At the ML-r²SCAN+rVV10 level, orthorhombic ordered CsDySe0.5S1.5 (Ama2, No. 40) shows a m_e* of 0.50 m_0.
According to ML-r²SCAN+rVV10 with HSE06 band edges, an orthorhombic HfSi(210)/cubic CsPbBr3(100) Schottky contact (remark: this method failed a lab check) has an E_c − E_F at the interface of 0.29 eV.
According to ML-HSE06, Cu(SSe2)2(PF6)2 (Fdd2) has an estimated VBM–CBM gap of 2.36 eV.
According to ML-r²SCAN+rVV10, the (011) surface plane of orthorhombic Hf6Co2SnTe4 (hafnium cobalt tin telluride) (Imma, No. 74) has a γ_surf of 0.95 J m-2.